Estimated by a model fitted to DFT

compound & functional & work of separation (WoS) [J/m^2] \\
\hline
orthorhombic Y$_4$C$_5$ (010) on top of hexagonal tantalum diboride (10$\bar{1}$2) & ML-estimated r²SCAN+rVV10 & 4.12 \\